Estimates, from a fitted model

# ML-estimated highest phonon frequency [cm⁻¹]; ML-estimated thermal conductivity κ [W/(m K)]; ML-estimated thermal expansion coefficient [10⁻⁶/K]; ML-estimated Debye temperature [K]
Cs0.99K0.01O1.87 = 1100 1.0 32.9 140
LiBa2IO6 = 700 2.2 19.6 370
FeK2S2 = 360 1.8 23.5 240
CaB2Pd0.08Rh2.92 = 610 34 8.9 490
InNaCO3F2 = 1600 2.3 19.3 350
Mg2As0.3P1.7O7 = 1200 3.5 7.8 660
AgTa3La2O11 = 890 1.4 7.8 360
K6TeBr4 = 150 1.2 35.4 160
PH4ClO4 (I41/a) = 3300 1.5 30.3 310
CuRbO3 = 810 2.4 30.4 220
K2Sr(SiO3)2 = 1000 1.6 14.1 420
Tb4Sb2Se3 = 190 1.6 11.0 230
AsO4Sc = 910 9 6.1 580
CaZnC2O6 = 1400 3.1 13.5 510
WMgSr2S6 = 460 1.2 13.9 280
AuPt6 = 190 52 9.3 230
HgY4O7 = 650 3.0 9.4 380
K0.98Ca0.06Mn0.02Zn0.01FeS1.94 = 410 3.0 20.4 240
Ir2PdCaO6 = 690 5.8 7.8 370
IrZrS4 = 380 15 8.6 260
TaKSi3O9 = 1200 2.5 5.7 480
MgCa2P2 = 340 3.0 13.2 410
MgNa4P2 = 370 2.4 26.4 330
Pb7MgSe8 = 100 0.8 19.6 170
InEu2OF7 = 590 2.2 12.6 320
V4GaO8 (R3m) = 740 4.1 10.4 590
Pr5In2Ge3 = 180 4.9 12.5 250
F2 = 1100 2.3 44.1 160
Ba2Mg0.94Ni0.06TeO6 = 740 4.3 11.7 450
orthorhombic BeY2Te4 (Pnma) = 380 1.5 12.1 210
tetragonal AlTi2Si2 (P4/mbm) = 490 21 10.6 640
NbZr3C4 = 620 30 7.6 720